ML estimates for materials that may not exist (not simulated directly)

Q: What does ML-DFT-r2SCAN give for Sr2GaSbS5 (#36)?
A: The shear modulus is 24.7 GPa.